Properties predicted by machine learning for known or invented materials (not first-principles results)

formula; space group; functional; remark; result
Ca2IrCu3Si4; P-4m2; ML-r2SCAN meta-GGA; -; predicted bandgap energy 0.00 eV
LaScO3/Sr0.5Pb0.5Hf0.5Ti0.5O3 interface, (001) orientation, at the in-plane lattice constant of K0.5Na0.5Ta0.75Nb0.25O3; -; an ML model of a dielectric-dependent hybrid+SOC; this method failed a lab check; valence band lineup (LaScO3 measured from Sr0.5Pb0.5Hf0.5Ti0.5O3) -0.88 eV